Estimated by a model fitted to DFT

SiC (P63mc), vacancy-mediated Cd_C (V_C partner) in the +2 charge state, 4H by ML-HSE06 => migration barrier 4.11 eV